Ba2PdInO2 (barium palladium indium oxide) (space group P4/nmm), (001) surface plane by ML-r2SCAN meta-GGA => work function Φ 1.4 eV
Ta2LaNi9 intermetallic (space group P4/mmm), (001) surface plane by ML-r2SCAN meta-GGA => work function Φ 2.8 eV